Estimates, from a fitted model

# ML-estimated energy gap [electron volts]; ML-estimated compression modulus [GPa]; ML-estimated Debye temperature Θ_D [K]
KCsBi8Se13, 0.53 31.2 153
Er0.2Ho0.8Mn2O5, 1.5 167 504
GeH6CI3N, 1.6 10.7 156
Cr2Tm3P3Se12, 1.0 42.3 211
Zn3P2O0.02S7.98, 3.1 39.5 294
Ba2CuMoO6 (I4/m), 2.0 114 354
K6Ge2Se7, 2.4 17.4 176
Y2Ba3N4, 1.6 67 260
FeCa2SbO6, 2.3 171 559
Tm0.7Er0.3VO4, 3.6 138 419
ScRb3Se3, 2.5 19.7 153
Na0.94Hf0.06N, 2.1 35.6 378
Li0.06Zn0.8Ge1.2Ga0.94N3, 3.2 179 598
Mg1.84Ba0.16Ga2Se3Te2, 2.2 35.6 203
Pb2BiZn2YO9, 2.3 122 317
Sb0.05As1.95O5 (P2_12_12_1), 4.0 79 476
NbBa5N5, 1.5 57 224
SrH2O2, 6.2 31.8 337
Dy2Sr3P4S16, 3.1 38.2 263
SrGa1.88Al0.12Te4, 1.1 27.1 178
Pt2TiNd4Ba2O12, 2.4 141 347
Sb2Se0.24S2.76, 1.6 28.4 210
Cd3BiBa2Sr2O8, 2.6 93 306
BaSc3AgO6, 3.8 130 433